{"formula": "CoSc2VSb4", "sg": "P1", "xc": "ML-r2SCAN", "site magnetic moment (max.) [μB]": 2.0}
{"formula": "hexagonal PbCoGeO₄", "sg": "P6₃", "xc": "ML-r2SCAN+U", "site magnetic moment (max.) [μB]": 2.6}